Within ML-r²SCAN+rVV10 with HSE06 band edges, the As (01-12)/ML MoSi2N4 contact (remark: this method failed a lab check) is found to have an electron barrier of 0.78 eV. The (10-11) surface of BaMgO2 [R-3m] was studied in ML-r²SCAN+rVV10, where its surface energy equals 0.47 J/m².